Estimated by a model fitted to DFT

According to ML-predicted r²SCAN+rVV10, the LuMg(100) [Pm3̄m]/ScGe(111) [Cmcm] interface has a work of separation of 2.1 J/m².
According to ML-predicted r²SCAN+rVV10, the Hf₂S(0001) [P6₃/mmc]/ZrB₁₂(111) [Fm3̄m] interface has a work of separation of 6.3 J/m².
According to ML-predicted r²SCAN+rVV10, the MnTiO₃(011̄2) [R3̄]/Ta₃N₅(110) [Cmcm] interface has a work of separation of 1.7 J/m².
At the ML-predicted r²SCAN+rVV10 level, Fm-3m Rh(111) on P-3m1 SrMg2N2(10-11) (remark: this method failed a lab check: work of separation) shows a work of separation of 1.8 J/m².
At the ML-predicted r²SCAN+rVV10 level, the Sr₂Nb₅O₉(001) [P4/mmm]/LaGa₂(101̄2) [P6/mmm] interface shows a work of separation of 2.1 J/m².
At the ML-predicted r²SCAN+rVV10 level, Pb(111) on Ta-ended Ta2N(0001) (ε-Fe2N structure) (remark: this method has passed no lab check, and failed one on pairs that react) shows a work of separation of 2.7 J/m².
At the ML-predicted r²SCAN+rVV10 level, P63/mmc Mo2GaC(0001) on R-3c Ga2O3(01-12) (remark: this method failed a lab check: work of separation) shows a work of separation of 2.9 J/m².
At the ML-predicted r²SCAN+rVV10 level, the RbTbS₂(101̄4) [R3̄m]/AlAs(110) [F4̄3m] interface shows a work of separation of 0.6 J/m².